Estimated by a model fitted to DFT

We ran ML-HSE06 on substitutional vanadium complexed with substitutional Be in cubic diamond (carbon) and found that its binding energy Eb (isolated defects minus complex) for Be(C)^{0} + vanadium(C)^{1+} → (Be(C)-vanadium(C))^{1+} is 3.84 eV.